Estimates, from a fitted model

# ML-estimated band gap energy [electron-volts]; ML-estimated dielectric constant
Tb2Be2Zn2S7, 2.90 12.8
P₀.₀₈Ge₀.₉₂S, 1.77 16.3
Sn0.9Tb0.1O1.925, 4.04 13.6
Cu₀.₀₆Li₀.₉₄GaO₂, 3.36 8.1
NiHI₃, 1.84 6.5
Mo₄Ag₆FeNa₂S₁₇, 1.44 9.1
Na2ZrTeO6, 3.64 23.0
Ba3Zr2Ag2S8, 1.91 29.6